According to ML-r2SCAN+rVV10, Ru (0001)/Al₂SiO₅ (001) (andalusite type) has a vertical distance across the interface of 2.0 Å. At the ML-r2SCAN+rVV10 level, TiN (001)/TiAl-terminated Ti₃AlN (111) (antiperovskite type) shows a vertical distance across the interface of 2.1 Å. According to ML-r2SCAN+rVV10, Li(110) on WSi2(001) (molybdenum disilicide structure) has a vertical distance across the interface of 1.7 Å. At the ML-r2SCAN+rVV10 level, Fe (110)/MgCO₃ (101̄4) (calcite type) shows a vertical distance across the interface of 2.2 Å. According to ML-r2SCAN+rVV10, Y (0001)/VSi-terminated V₃Si (001) (A15 type) has a vertical distance across the interface of 2.2 Å. At the ML-r2SCAN+rVV10 level, Rh (001)/V-terminated V₃Si (111) (A15 type) shows a vertical distance across the interface of 1.4 Å. At the ML-r2SCAN+rVV10 level, CuPd (110)/SrO-terminated SrTiO₃ (001) (cubic perovskite type) shows a vertical distance across the interface of 2.4 Å. At the ML-r2SCAN+rVV10 level, Au (111)/LaInO₃ (010) (orthorhombic perovskite type) shows a vertical distance across the interface of 2.0 Å. At the ML-r2SCAN+rVV10 level, Li (110)/Ti-terminated Ti₃AlC₂ (0001) (312 MAX type) shows a vertical distance across the interface of 2.7 Å. According to ML-r2SCAN+rVV10, In (101)/HfGeO₄ (001) (scheelite type) has a vertical distance across the interface of 2.7 Å. At the ML-r2SCAN+rVV10 level, Ni (001)/TiSi₂ (010) (C54 structure) shows a vertical distance across the interface of 1.4 Å. According to ML-r2SCAN+rVV10, Rh(001) on Si-ended W5Si3(110) (W5Si3 structure) has a vertical distance across the interface of 1.4 Å. According to ML-r2SCAN+rVV10, Sn(100) on Ni2Si(101) (Co2Si structure) has a vertical distance across the interface of 1.9 Å. According to ML-r2SCAN+rVV10, CuPd (110)/TiSi (001) (FeB type) has a vertical distance across the interface of 1.7 Å. At the ML-r2SCAN+rVV10 level, W (110)/Mo-terminated MoB₂ (0001) (rhombohedral MoB₂ type) shows a vertical distance across the interface of 2.3 Å. At the ML-r2SCAN+rVV10 level, Sb (0001)/TaC (001) (rock salt type) shows a vertical distance across the interface of 2.9 Å. According to ML-r2SCAN+rVV10, CuZn(110) on YF3(001) (β-YF3 structure) has a vertical distance across the interface of 2.2 Å. According to ML-r2SCAN+rVV10, TiN(001) on SnO2(100) (rutile structure) has a vertical distance across the interface of 1.8 Å. At the ML-r2SCAN+rVV10 level, K (110)/NiSi (210) (MnP type) shows a vertical distance across the interface of 1.9 Å. According to ML-r2SCAN+rVV10, Nb (110)/SnO2-terminated BaSnO₃ (001) (cubic perovskite type) has a vertical distance across the interface of 1.6 Å. According to ML-r2SCAN+rVV10, La (111)/B-terminated ReB₂ (0001) (rhenium diboride type) has a vertical distance across the interface of 2.1 Å. At the ML-r2SCAN+rVV10 level, CuPd (110)/TiSi₂ (001) (C54 structure) shows a vertical distance across the interface of 2.0 Å. According to ML-r2SCAN+rVV10, Cu (111)/BP (110) (zinc blende type) has a vertical distance across the interface of 1.9 Å. At the ML-r2SCAN+rVV10 level, Al₃Sc (111)/Pt₂Si (112) (ThH2 type) shows a vertical distance across the interface of 2.1 Å. At the ML-r2SCAN+rVV10 level, TiAl (101)/LiTaO₃ (112̄0) (lithium niobate type) shows a vertical distance across the interface of 1.3 Å. At the ML-r2SCAN+rVV10 level, Ag(001) on Si2N2O(110) (sinoite structure) shows a vertical distance across the interface of 1.9 Å. According to ML-r2SCAN+rVV10, Bi(0001) on N-ended Ta2N(11−21) (ε-Fe2N structure) has a vertical distance across the interface of 1.9 Å. According to ML-r2SCAN+rVV10, Pd(111) on MoSi2(001) (molybdenum disilicide structure) has a vertical distance across the interface of 1.8 Å. According to ML-r2SCAN+rVV10, W (110)/TiSi-terminated Ti₅Si₃ (101̄1) (Mn5Si3 type) has a vertical distance across the interface of 1.8 Å. At the ML-r2SCAN+rVV10 level, Pt (111)/Si-terminated CoSi (111) (FeSi type) shows a vertical distance across the interface of 1.4 Å. At the ML-r2SCAN+rVV10 level, CuPd (110)/VN (001) (rock salt type) shows a vertical distance across the interface of 2.1 Å. According to ML-r2SCAN+rVV10, Na (110)/ZrO₂ (210) (polar orthorhombic hafnia structure) has a vertical distance across the interface of 1.5 Å.